## P63/mmc La(0001) on P63/mmc InGaO3(10-12)
ML-r2SCAN+rVV10 with HSE06 band edges results
remark: this method failed a lab check
electron barrier height: -0.54 eV

## Fm-3m Al(110) on Cmce P(010)
ML-r2SCAN+rVV10 with HSE06 band edges results
remark: this method failed a lab check
electron barrier height: 0.27 eV

## I4/mcm CuAl2(101) on F-43m InSb(110)
ML-r2SCAN+rVV10 with HSE06 band edges results
remark: this method failed a lab check
electron barrier height: -0.27 eV

## CaMg2Sb2(0001) with a tantalum dioxide (100) overlayer
ML-r2SCAN+rVV10 with HSE06 band edges results
remark: this method failed a lab check
electron barrier height: 0.97 eV

## Im-3m V(110) on P-4m2 InGaSb2(100) [zincblende (110)]
ML-r2SCAN+rVV10 with HSE06 band edges results
remark: this method failed a lab check
electron barrier height: -0.22 eV

## strontium titanate (110) with a titanium ditelluride (0001) overlayer
ML-r2SCAN+rVV10 with HSE06 band edges results
remark: this method failed a lab check
electron barrier height: 1.18 eV

## silver indium telluride (110) with an AlB2-type yttrium disilicide (10-10) overlayer, fit 2
ML-r2SCAN+rVV10 with HSE06 band edges results
remark: this method failed a lab check
electron barrier height: 0.14 eV

## sodium hydride (100) with a δ-NbN(100) overlayer
ML-r2SCAN+rVV10 with HSE06 band edges results
remark: this method failed a lab check
electron barrier height: 1.19 eV

## sodium magnesium fluoride (101) with a Ta2Te3(20-1) overlayer
ML-r2SCAN+rVV10 with HSE06 band edges results
remark: this method failed a lab check
electron barrier height: 4.75 eV

## scandium(III) sulfide (001) with a TiTc(100) overlayer
ML-r2SCAN+rVV10 with HSE06 band edges results
remark: this method failed a lab check
electron barrier height: 0.24 eV

## hexagonal cadmium sulfide (0001)A with an indium(001) overlayer
ML-r2SCAN+rVV10 with HSE06 band edges results
remark: this method failed a lab check
electron barrier height: 0.38 eV

## barium hydride iodide (001) with a praseodymium hexaboride (111) overlayer
ML-r2SCAN+rVV10 with HSE06 band edges results
remark: this method failed a lab check; 4f levels left out
electron barrier height: 1.33 eV

## scandium aluminate (110) with a sodium(100) overlayer
ML-r2SCAN+rVV10 with HSE06 band edges results
remark: this method failed a lab check
electron barrier height: 2.04 eV

## P63/mmc Ti2AlN(0001) on Pm-3m TlCl(110), fit 3
ML-r2SCAN+rVV10 with HSE06 band edges results
remark: this method failed a lab check
electron barrier height: 0.24 eV

## magnesium fluoride (100) with a hexagonal cobalt(0001) overlayer, fit 2
ML-r2SCAN+rVV10 with HSE06 band edges results
remark: this method failed a lab check
electron barrier height: 3.02 eV

## I41/amd Sn(110) on R-3m NaYS2(0001)
ML-r2SCAN+rVV10 with HSE06 band edges results
remark: this method failed a lab check
electron barrier height: 2.19 eV